Estimates, from a fitted model

For each compound: ML-estimated highest phonon frequency [cm⁻¹]; ML-estimated elastic modulus [GPa]
AlGaF₆: 684 110
ZnO₀.₈₉Te₀.₁₁: 556 110
Cs₂LiInBr₆: 244 21
Cd₀.₉Mg₀.₁Te: 232 36
Ba2CaRuO6: 759 150
K₂Ni(TiO₃)₂: 803 110
CoBN₂ (P6₃/mmc, No. 194): 1311 330
Ca₄Ta₂O₉: 802 180
LiNi₀.₃Al₀.₁₉₂Co₀.₅B₀.₀₀₈O₂: 671 200
Rb2SbPtI9: 186 15
Tl3PS3: 468 17
LaV₄Te₈: 252 73
CaBGe: 660 130
Zn2Ag4HgW4S17: 482 37
Mg₂As₁.₇₇V₀.₂₃O₇: 1020 130
NaFe₄Cl₁₃: 384 24